Task: estimate the ML-HSE06 hybrid DFT result for URhTe (F-43m).
Answer: estimated band gap 0.78 eV

Task: estimate the ML-HSE06 hybrid DFT result for Rb2AgHgF6 (Imma).
Answer: estimated band gap 1.90 eV